These calculated values have been blurred a little, so none is exact.

At the approximate r2SCAN level, the segregation energy from bulk In0.25Ga0.75As for H as an interstitial at the interface of In0.25Ga0.75As on GaAs(001) (1.56×10¹⁴ per cm²) is -0.02 eV.
This section concerns S in place of Ge or Si at the interface of Si0.5Ge0.5 on Si(001) (0.84×10¹⁴ per cm²) (remark: the alloy is an ordered stand-in), whose energy of segregation from the silicon interior to the interface in approximate r2SCAN is -0.06 eV.
The approximate HSE06 value of the E_c − ε(3-/2-) for a vacancy–vacancy defect pair (v_Zn–v_Zn) in sphalerite (zinc sulfide) (remark: v_Zn–v_Zn can rearrange into a lower defect) is 1.57 eV.
Next is the Si1−xGex (x = 0.5)/Si0.25Ge0.6875Sn0.0625 interface, pseudomorphic on Si0.25Ge0.75(001), where approximate HSE06+SOC puts the CBO (Si0.25Ge0.6875Sn0.0625 − Si0.5Ge0.5) at about 0.0 eV.
The value we adopt for the approximate r²SCAN+rVV10 separation work of the hexagonal Cr2AlC(0001)/cubic SrTl(111) interface is 2.32 J m-2.
The predicted CBO (Al0.3125Ga0.6875As − Al0.0625Ga0.9375As) for the AlxGa1−xAs (x = 0.0625)/AlxGa1−xAs (x = 0.3125) interface, pseudomorphic on GaAs(001), using approximate HSE06+SOC, is -0.1 eV.
If approximate r²SCAN with HSE06 band edges is used for crystalline Ti3NbN4 in contact with a-Al2O3, with 2 interfacial O atoms per nm² (remark: a learned potential made the glass; doubtful), the resulting hole Schottky barrier is 3.31 eV.
For the energy of segregation per defect for a (11-21) grain boundary in ruthenium where C occupies void 1 and B occupies void 2, the approximate r2SCAN value is about -0.5 eV.
Evaluating the binding energy E_b for neutral pair from neutral constituents (energy cost of separating the pair) for an Al–Cu defect pair (Al_Hf–Cu_i) in monoclinic hafnium oxide (P21/c, No. 14) with approximate HSE06 gives about 6.1 eV.
